# Surrogate-model predictions for real and hypothetical materials (not calculations)

| Formula | Space group | Functional | m_h (∥ ab) [m_e] |
|---|---|---|---|
| ordered ThSe0.25S1.75 | R-3, rhombohedral | ML-r2SCAN+rVV10 | 1.20 |
| CsLiMgTe2 | I-4m2, tetragonal | ML-r2SCAN+rVV10 | 1.23 |
| FrCu3NS | P3m1, trigonal | ML-r2SCAN+rVV10 | 0.94 |
| Tl2CuGeBr6 | R-3, rhombohedral | ML-r2SCAN+U+rVV10 | 0.62 |
| SrSnGe3O9 | P-6c2, hexagonal | ML-r2SCAN | 10.9 |
| ordered LiIn0.5Al0.5S2 | I-42m, tetragonal | ML-r2SCAN | 1.38 |
| Na2La2AgSbSe7 | R3m | ML-r2SCAN+rVV10 | 1.11 |
| Ca7H12Br2 | P-6, hexagonal | ML-r2SCAN | 7.0 |
| Na2BaGeCl6 | R3, rhombohedral | ML-r2SCAN+rVV10 | 6.7 |
| Ag2AsOF5 | P321 | ML-r2SCAN | 10.3 |
| K4HI5 | R3m, rhombohedral | ML-r2SCAN+rVV10 | 3.5 |
| KBaAs | P63/mmc | ML-r2SCAN+rVV10 | 0.87 |
| BiScO4 | I4_1md, tetragonal | ML-r2SCAN+U | 1.70 |
| Cs4RbNa4BiSb2 | P-6m2, hexagonal | ML-r2SCAN+rVV10 | 1.44 |
| AcZn3Sb3 | P63/mmc | ML-r2SCAN | 0.274 |
| Na2PdF6 | P321, trigonal | ML-r2SCAN | 20.6 |
| Mg2TeS | R3m | ML-r2SCAN+rVV10 | 0.53 |
| MgGa2TiO6 | R3, rhombohedral | ML-r2SCAN | 3.4 |
| NaZnRhF6 | P-31c, trigonal | ML-r2SCAN | 23.3 |
| Li4Al2Ge2C3S6N4 | R32, rhombohedral | ML-r2SCAN | 3.5 |
| Li2HgGeSe4 | I-42m, tetragonal | ML-r2SCAN | 0.91 |
| BaGa2As2O7 | R32, rhombohedral | ML-r2SCAN | 8.5 |
| SrGa4As4Se | R3m, rhombohedral | ML-r2SCAN | 0.313 |
| La3Ga2FeO9 | P-3m1, trigonal | ML-r2SCAN | 1.73 |
| Cs3In(PO4)2 | P-3m1 | ML-r2SCAN | 5.5 |
| ordered CuIn0.5Ga0.5S2 | I-42m, tetragonal | ML-r2SCAN | 0.91 |
| HgMn(SCN)4 | I-4, tetragonal | ML-r2SCAN | 8.3 |
| AsTeBr | I-4m2, tetragonal | ML-r2SCAN+rVV10 | 0.54 |
| Gd3GaO6 | R-3, rhombohedral | ML-r2SCAN | 3.7 |
| RaB2IrO6 | R-3, rhombohedral | ML-r2SCAN | 2.83 |
| Rb2Nb6VF18 | R-3, rhombohedral | ML-r2SCAN+U | 20.1 |
| Ba11Os4O24 | I4_1/a, tetragonal | ML-r2SCAN | 22.5 |